A fitted model's guesses for real and hypothetical materials.

formula; symmetry; case; theory; remark; result
BeHgTe2; I-42d; bromine on the tellurium site, at the defect's most favorable μ limit; ML-r2SCAN+rVV10 with HSE06 band edges; further charges may be stable; energy of defect formation with the Fermi level at the gap centre 1.01 eV
AlMg2CuSe4; I-42m; terbium on the magnesium site, at the defect's most favorable μ limit; ML-r2SCAN with HSE06 band edges; further charges may be stable; energy of defect formation with the Fermi level at the gap centre 1.34 eV
WSrBa2O6; C2/m; hydrogen interstitial, at the defect's most favorable μ limit; ML-r2SCAN with HSE06 band edges; further charges may be stable; energy of defect formation with the Fermi level at the gap centre 0.11 eV
Ti2ON2; C2/m; carbon interstitial; an ML model of the study of a defect (r2SCAN, against HSE06's band edges); further charges may be stable; mid-gap defect formation energy in the most favourable chemical-potential limit 1.24 eV
Li3LaAs2; P63mc; Hg on Li's site; an ML model of the study of a defect (r2SCAN+rVV10, against HSE06's band edges); further charges may be stable; mid-gap defect formation energy in the most favourable chemical-potential limit 0.46 eV
Ba2MgGa2O6; C2/m; nitrogen on the oxygen site, at the defect's most favorable μ limit; ML-r2SCAN with HSE06 band edges; further charges may be stable; energy of defect formation with the Fermi level at the gap centre 2.17 eV
tetragonal double perovskite GaSr2SbO6; -; strontium vacancy, at the defect's most favorable μ limit; ML-r2SCAN with HSE06 band edges; further charges may be stable; energy of defect formation with the Fermi level at the gap centre 3.16 eV
GaErO3; Pnma; iridium on the gallium site, at the defect's most favorable μ limit; ML-r2SCAN with HSE06 band edges; further charges may be stable; energy of defect formation with the Fermi level at the gap centre 0.94 eV
Ge2TeI2; R-3m; hydrogen interstitial; an ML model of the study of a defect (r2SCAN+rVV10, against HSE06's band edges); further charges may be stable; mid-gap defect formation energy in the most favourable chemical-potential limit 1.51 eV
Cu4Li12S3O9; P3m1; selenium on the oxygen site, at the defect's most favorable μ limit; ML-r2SCAN with HSE06 band edges; further charges may be stable; energy of defect formation with the Fermi level at the gap centre 2.12 eV
YNaS4; P4/nbm; yttrium vacancy, at the defect's most favorable μ limit; ML-r2SCAN with HSE06 band edges; further charges may be stable; energy of defect formation with the Fermi level at the gap centre 0.96 eV
Ca4LaO10B3; Cm; sodium on the calcium site, at the defect's most favorable μ limit; ML-r2SCAN with HSE06 band edges; further charges may be stable; energy of defect formation with the Fermi level at the gap centre -0.47 eV
RbGe2SiP3; Pmc2_1; germanium vacancy, at the defect's most favorable μ limit; ML-r2SCAN+rVV10 with HSE06 band edges; further charges may be stable; energy of defect formation with the Fermi level at the gap centre 1.61 eV
Al3Ca3SbSi2O14; P321; potassium interstitial; an ML model of the study of a defect (r2SCAN, against HSE06's band edges); further charges may be stable; mid-gap defect formation energy in the most favourable chemical-potential limit 3.50 eV
MgNa2Ge; Cmcm; magnesium interstitial, at the defect's most favorable μ limit; ML-r2SCAN+rVV10 with HSE06 band edges; further charges may be stable; energy of defect formation with the Fermi level at the gap centre 1.36 eV
V2ZnO6; C2/m; nitrogen on the oxygen site, at the defect's most favorable μ limit; ML-r2SCAN with HSE06 band edges; further charges may be stable; energy of defect formation with the Fermi level at the gap centre 3.69 eV
Tl5Ag3P4S12; C2/c; strontium on the silver site; an ML model of the study of a defect (r2SCAN+rVV10, against HSE06's band edges); further charges may be stable; mid-gap defect formation energy in the most favourable chemical-potential limit 1.24 eV
Ga2CuAsTe2; I-4m2; iron on the copper site, at the defect's most favorable μ limit; ML-r2SCAN+rVV10 with HSE06 band edges; further charges may be stable; energy of defect formation with the Fermi level at the gap centre 0.78 eV
Sb2Se3; C2/m; antimony vacancy, at the defect's most favorable μ limit; ML-r2SCAN+rVV10 with HSE06 band edges; further charges may be stable; energy of defect formation with the Fermi level at the gap centre 0.28 eV
Sr2Ti3O8; P63mc; Al on Ti's site, in the growth that favours it most; ML-r2SCAN with HSE06 band edges; further charges may be stable; energy of defect formation with the Fermi level at the gap centre 0.59 eV
SnZn2SiN4; Pmn2_1; arsenic on the tin site; an ML model of the study of a defect (r2SCAN, against HSE06's band edges); further charges may be stable; mid-gap defect formation energy in the most favourable chemical-potential limit 0.51 eV
Al3InSb4; P-43m; palladium on the antimony site, at the defect's most favorable μ limit; ML-r2SCAN+rVV10 with HSE06 band edges; further charges may be stable; energy of defect formation with the Fermi level at the gap centre 2.63 eV
TlGeS2; Pnma; Te on S's site, in the growth that favours it most; ML-r2SCAN+rVV10 with HSE06 band edges; further charges may be stable; energy of defect formation with the Fermi level at the gap centre 0.14 eV
Cd2OSe; I-42d; silicon on the cadmium site, at the defect's most favorable μ limit; ML-r2SCAN with HSE06 band edges; further charges may be stable; energy of defect formation with the Fermi level at the gap centre 0.58 eV
Sn4P2O9; P6_3/m; oxygen interstitial, at the defect's most favorable μ limit; ML-r2SCAN with HSE06 band edges; further charges may be stable; energy of defect formation with the Fermi level at the gap centre 1.02 eV
Ca3BiN; Pm-3m; Tb on Ca's site, in the growth that favours it most; ML-r2SCAN with HSE06 band edges; further charges may be stable; energy of defect formation with the Fermi level at the gap centre -0.18 eV
AlScO3; Pnma; hydrogen interstitial; an ML model of the study of a defect (r2SCAN, against HSE06's band edges, with one trapped carrier's self-interaction removed); further charges may be stable; mid-gap defect formation energy in the most favourable chemical-potential limit 2.04 eV
Ba2Y2S5; Cmcm; Y on Ba's site, in the growth that favours it most; ML-r2SCAN+rVV10 with HSE06 band edges; further charges may be stable; energy of defect formation with the Fermi level at the gap centre -0.27 eV
NiGeO3; Pnma; interstitial O, in the growth that favours it most; ML-r2SCAN with HSE06 band edges; further charges may be stable; energy of defect formation with the Fermi level at the gap centre 4.13 eV
AlIn7Sb8; F-43m; tin on the antimony site; an ML model of the study of a defect (r2SCAN+rVV10, against HSE06's band edges); further charges may be stable; mid-gap defect formation energy in the most favourable chemical-potential limit 0.34 eV
HfZnMgO4; Imma; neodymium on the zinc site, at the defect's most favorable μ limit; ML-r2SCAN with HSE06 band edges; further charges may be stable; energy of defect formation with the Fermi level at the gap centre 0.73 eV
V7BiO19; P-6c2; oxygen vacancy, at the defect's most favorable μ limit; ML-r2SCAN with HSE06 band edges; further charges may be stable; energy of defect formation with the Fermi level at the gap centre -0.43 eV